| formula | symmetry | case | theory | ΔE for site exchange of a nearby atom pair [eV] |
|---|---|---|---|---|
| La₆Pd₂Ga | Immm | one palladium and one gallium atom with their lattice sites swapped, charge: 0 | ML-r2SCAN meta-GGA | 0.3 |
| AgGa₃Al₃ | P321 | one silver and one gallium atom with their lattice sites swapped, charge: 0 | ML-r2SCAN meta-GGA | -0.1 |
| CdSiP₂ | I-42d | one cadmium and one silicon atom with their lattice sites swapped, charge: 0 | ML-r2SCAN meta-GGA | 2.2 |
| YScZn | P4/nmm | Zn and Y on each other's sites, charge: 0 | ML-r2SCAN meta-GGA | 2.4 |
| Ni4Sn3Si | P21/m | Sn and Si on each other's sites, charge: 0 | ML-r2SCAN meta-GGA | 0.1 |
| ScHf₃Sn₂S₂ | P422 | one hafnium and one scandium atom with their lattice sites swapped, charge: 0 | ML-r2SCAN meta-GGA | 0.1 |
| Pt₃Cr₇ | Im-3m | one chromium and one platinum atom with their lattice sites swapped, charge: 0 | ML-r2SCAN meta-GGA | 0.8 |
| Ca₄NiO₆ | R-3c | one nickel and one calcium atom with their lattice sites swapped, charge: 0 | ML-r2SCAN meta-GGA | 2.8 |
| Ca5Nb4O15 | P-3m1 | Ca and Nb on each other's sites, charge: 0 | ML-r2SCAN meta-GGA | 2.2 |
| TlPbBi | Cmc2₁ | one lead and one bismuth atom with their lattice sites swapped, charge: 0 | ML-r2SCAN meta-GGA | 0.1 |
| Ti₃MnAl₂ | Cmmm | one aluminum and one manganese atom with their lattice sites swapped, charge: 0 | ML-r2SCAN meta-GGA | 0.3 |
| Mg₃Ga₄O₉ | Cmm2 | one magnesium and one gallium atom with their lattice sites swapped, charge: 0 | ML-r2SCAN meta-GGA | 0.5 |
| Y₂GaCu₄B₄N₃ | I4/mmm | one boron and one copper atom with their lattice sites swapped, charge: 0 | ML-r2SCAN meta-GGA | 2.4 |
| YNiIn₆ | P4/mmm | one yttrium and one nickel atom with their lattice sites swapped, charge: 0 | ML-r2SCAN meta-GGA | 2.0 |
| LaRhGeN | P4/nmm | one rhodium and one lanthanum atom with their lattice sites swapped, charge: 0 | ML-r2SCAN meta-GGA | 6.4 |
| AcSi | Cmcm | one actinium and one silicon atom with their lattice sites swapped, charge: 0 | ML-r2SCAN meta-GGA | 4.3 |
| Sr2AlCdSiAg3S8 | P1 | Ag and Sr on each other's sites, charge: 0 | ML-r2SCAN meta-GGA | 0.9 |
| Ti₅GeSb₃ | P6₃/mcm | one germanium and one titanium atom with their lattice sites swapped, charge: 0 | ML-r2SCAN meta-GGA | 3.2 |
| PuIn₄B₂S₁₂ | R-3 | one plutonium and one boron atom with their lattice sites swapped, charge: 0 | ML-r2SCAN meta-GGA | 2.1 |
| Sc₆IrAl₅ | C2/m | one iridium and one scandium atom with their lattice sites swapped, charge: 0 | ML-r2SCAN meta-GGA | 2.4 |
| YMo₄Si₂ | P4₂/mnm | one molybdenum and one silicon atom with their lattice sites swapped, charge: 0 | ML-r2SCAN meta-GGA | 2.5 |
| Ba₄In₁₀Ga₄Si₆Ge | P-4m2 | one silicon and one indium atom with their lattice sites swapped, charge: 0 | ML-r2SCAN meta-GGA | 0.0 |
| Zr₃NbN₄ | C2/m | one zirconium and one niobium atom with their lattice sites swapped, charge: 0 | ML-r2SCAN meta-GGA | -0.2 |
| LiThNSe | R-3m | one thorium and one selenium atom with their lattice sites swapped, charge: 0 | ML-r2SCAN meta-GGA | 9.0 |